Surrogate-model predictions

Q: What does surrogate r2SCAN+rVV10 give for R3m BaTiO3(11-20) on Pnma GdScO3(001)?
A: The ideal work of separation is 2.84 J/m2.

Task: estimate the surrogate r2SCAN+rVV10 result for La(001) on N-ended TaN(10−12) (tungsten carbide structure) (remark: this method has passed no lab check, and failed one on pairs that react).
Answer: ideal work of separation 3.27 J/m2

Q: What does surrogate r2SCAN+rVV10 give for Sn (101) (I4$_{1}$/amd) on TbZn (110) (Pm$\bar{3}$m)?
A: The ideal work of separation is 1.92 J/m2.

Task: estimate the surrogate r2SCAN+rVV10 result for NbB (001) (Cmcm) on Nb$_{3}$B$_{2}$ (110) (P4/mbm).
Answer: ideal work of separation 5.74 J/m2

Q: What does surrogate r2SCAN+rVV10 give for Pm-3m YPd3(100) on Fm-3m Li2S(111) (remark: this method failed a lab check: work of separation)?
A: The ideal work of separation is 0.97 J/m2.

Q: What does surrogate r2SCAN+rVV10 give for Sr$_{3}$Sn$_{2}$O$_{7}$ (100) (Cmcm) on KNbO$_{3}$ (010) (Amm2)?
A: The ideal work of separation is 0.6 J/m2.

Q: What does surrogate r2SCAN+rVV10 give for Fd-3m LaRu2(110) on Pnma NaMgF3(001) (remark: this method failed a lab check: work of separation)?
A: The ideal work of separation is 0.9 J/m2.

Q: What does surrogate r2SCAN+rVV10 give for CsH (100) (Fm$\bar{3}$m) on CdSe (100) (F$\bar{4}$3m)?
A: The ideal work of separation is 0.73 J/m2.

Q: What does surrogate r2SCAN+rVV10 give for Ti$_{2}$O (10$\bar{1}$0) (P$\bar{3}$m1) on YPd$_{3}$ (111) (Pm$\bar{3}$m)?
A: The ideal work of separation is 4.19 J/m2.

Task: estimate the surrogate r2SCAN+rVV10 result for P4/mbm Hf3Ge2(100) on Pm-3m RbAu(100) (remark: this method failed a lab check: work of separation).
Answer: ideal work of separation 1.51 J/m2

Q: What does surrogate r2SCAN+rVV10 give for P-6m2 WC(10-10) on P4/nmm LaOF(101) (remark: this method failed a lab check: work of separation)?
A: The ideal work of separation is 1.21 J/m2.

Q: What does surrogate r2SCAN+rVV10 give for Hf(0001) on BaWO4(001) (scheelite structure) (remark: this method failed a lab check: a work of adhesion's change between two substrates)?
A: The ideal work of separation is 2.01 J/m2.

Task: estimate the surrogate r2SCAN+rVV10 result for RuO$_{2}$ (100) (P4$_{2}$/mnm) on MgO (100) (Fm$\bar{3}$m) (remark: this method failed a lab check: work of separation).
Answer: ideal work of separation 0.9 J/m2

Task: estimate the surrogate r2SCAN+rVV10 result for TiB (001) (Pnma) on CoSi (110) (P2$_{1}$3).
Answer: ideal work of separation 4.27 J/m2

Task: estimate the surrogate r2SCAN+rVV10 result for Zn (10$\bar{1}$0) (P6$_{3}$/mmc) on NiSi$_{2}$ (111) (Fm$\bar{3}$m).
Answer: ideal work of separation 1.67 J/m2

Task: estimate the surrogate r2SCAN+rVV10 result for the Cu (001)–VSi$_{2}$ (0001) interface (remark: this method has passed no lab check, and failed one on pairs that react).
Answer: ideal work of separation 3.36 J/m2